Task: estimate the ML model of the study of a defect (r2SCAN+rVV10, against HSE06's band edges) result for interstitial B in Al7GaP8 in F-43m (remark: further charges may be stable).
Answer: defect formation energy at mid-gap under the most favorable growth conditions 4.38 eV